Crystal, Symmetry, Functional, Electron effective mass [m0]
triclinic NaY5SeS7, P-1, ML-r2SCAN+rVV10, 0.58
monoclinic Ca5H2Si2O8, P2_1/c, ML-r2SCAN, 1.78
orthorhombic AgCdAlTeSe2, C222_1, "ML-r2SCAN, without spin-orbit coupling, over all directions", 0.157
trigonal LaCu3O6, P31m, "ML-r2SCAN, without spin-orbit coupling, over all directions", 2.8
tetragonal CdMgGeSe4, I-4, ML-r2SCAN+rVV10, 0.274
monoclinic SrMgGe2O6, C2/c, ML-r2SCAN, 0.41
rhombohedral GdBiTe3, R3m, ML-r2SCAN+rVV10, 0.98
monoclinic RbIn5Se8, C2/m, ML-r2SCAN, 0.173